Estimates from a network trained on simulations.

## La2MgBi2Pt (P-62m), interchange of one Bi atom and one Pt atom, charge: 0
ML-r2SCAN results
ΔE for site exchange of a nearby atom pair: 1.93 eV

## NiAlON (Pca2_1), interchange of one Al atom and one Ni atom, charge: 0
ML-r2SCAN results
ΔE for site exchange of a nearby atom pair: 1.41 eV

## MgGe3OsPd2Ru3 (I4/mmm), Ge and Ru on each other's sites, charge: 0
ML-r2SCAN results
ΔE for site exchange of a nearby atom pair: 1.63 eV

## CaBeSi2C3 (P6_3/mmc), interchange of one Be atom and one C atom, charge: 0
ML-r2SCAN results
ΔE for site exchange of a nearby atom pair: 3.70 eV

## TiV2Si3Ni6 (Pnma), interchange of one Ni atom and one Si atom, charge: 0
ML-r2SCAN results
ΔE for site exchange of a nearby atom pair: 1.55 eV

## Sb2Te3 (C2/m), Sb and Te on each other's sites, charge: 0
ML-r2SCAN+rVV10 results
ΔE for site exchange of a nearby atom pair: 0.84 eV

## HfW2O8 (R-3m), interchange of one Hf atom and one W atom, charge: 0
ML-r2SCAN+rVV10 results
ΔE for site exchange of a nearby atom pair: 3.03 eV

## ZnScAlS4 (Imma), Zn and Al on each other's sites, charge: 0
ML-r2SCAN+rVV10 results
ΔE for site exchange of a nearby atom pair: 0.64 eV

## KBi3O4Br2 (Amm2), Br and Bi on each other's sites, charge: 0
ML-r2SCAN results
ΔE for site exchange of a nearby atom pair: 4.46 eV

## Sc2W3C5 (R-3m), W and C on each other's sites, charge: 0
ML-r2SCAN results
ΔE for site exchange of a nearby atom pair: 8.24 eV

## ZrCu2 (Immm), interchange of one Zr atom and one Cu atom, charge: 0
ML-r2SCAN results
ΔE for site exchange of a nearby atom pair: 2.06 eV

## NiSn4Te2 (P-3m1), Te and Ni on each other's sites, charge: 0
ML-r2SCAN results
ΔE for site exchange of a nearby atom pair: 2.10 eV

## ThTcCo (Imma), interchange of one Co atom and one Th atom, charge: 0
ML-r2SCAN results
ΔE for site exchange of a nearby atom pair: 2.81 eV

## Bi2S3 (P21/m), Bi and S on each other's sites, charge: 0
ML-r2SCAN+rVV10 results
ΔE for site exchange of a nearby atom pair: 2.41 eV

## Al2AsP (R3m), interchange of one As atom and one Al atom, charge: 0
ML-r2SCAN results
ΔE for site exchange of a nearby atom pair: 3.21 eV

## Sr2SnO4 (Imm2), interchange of one Sr atom and one Sn atom, charge: 0
ML-r2SCAN results
ΔE for site exchange of a nearby atom pair: 3.66 eV

## SbSe (R3m), interchange of one Sb atom and one Se atom, charge: 0
ML-r2SCAN+rVV10 results
ΔE for site exchange of a nearby atom pair: 0.40 eV

## Ta5C4 (I4/mmm), interchange of one Ta atom and one C atom, charge: 0
ML-r2SCAN results
ΔE for site exchange of a nearby atom pair: 9.24 eV

## K4Gd3BiTe8 (R-3m), interchange of one Bi atom and one Gd atom, charge: 0
ML-r2SCAN+rVV10 results
ΔE for site exchange of a nearby atom pair: 0.07 eV

## Fe4Bi2S9 (P2_1/m), interchange of one Bi atom and one Fe atom, charge: 0
ML-r2SCAN+rVV10 results
ΔE for site exchange of a nearby atom pair: 1.81 eV

## Ra7ZnSi8O24 (I4mm), interchange of one Ra atom and one Zn atom, charge: 0
ML-r2SCAN results
ΔE for site exchange of a nearby atom pair: 2.84 eV

## PtSi (Pnma), Pt and Si on each other's sites, charge: 0
ML-r2SCAN results
ΔE for site exchange of a nearby atom pair: 2.36 eV

## RhBi (P6_3/mmc), interchange of one Bi atom and one Rh atom, charge: 0
ML-r2SCAN results
ΔE for site exchange of a nearby atom pair: 3.74 eV

## Cu2P2O7 (Fdd2), interchange of one Cu atom and one P atom, charge: 0
ML-r2SCAN results
ΔE for site exchange of a nearby atom pair: 3.73 eV

## Rb5Ge2O6 (C2/c), interchange of one Ge atom and one Rb atom, charge: 0
ML-r2SCAN results
ΔE for site exchange of a nearby atom pair: 3.25 eV

## CsCd2Br5 (P2_1/m), interchange of one Cd atom and one Cs atom, charge: 0
ML-r2SCAN+rVV10 results
ΔE for site exchange of a nearby atom pair: 1.96 eV

## CaCuS2 (P4/nmm), interchange of one Cu atom and one S atom, charge: 0
ML-r2SCAN results
ΔE for site exchange of a nearby atom pair: 2.27 eV

## BaMn2O3 (Pmmn), interchange of one Ba atom and one Mn atom, charge: 0
ML-r2SCAN results
ΔE for site exchange of a nearby atom pair: 2.83 eV

## TiGe (Cmcm), interchange of one Ti atom and one Ge atom, charge: 0
ML-r2SCAN results
ΔE for site exchange of a nearby atom pair: 3.75 eV

## Pr3AlO6 (R-3), interchange of one Al atom and one Pr atom, charge: 0
ML-r2SCAN results
ΔE for site exchange of a nearby atom pair: 2.97 eV

## Zr2NbRh5 (Pbam), interchange of one Nb atom and one Zr atom, charge: 0
ML-r2SCAN results
ΔE for site exchange of a nearby atom pair: 0.08 eV

## Cu2CdPdS4 (I-42m), Cd and Cu on each other's sites, charge: 0
ML-r2SCAN results
ΔE for site exchange of a nearby atom pair: 0.07 eV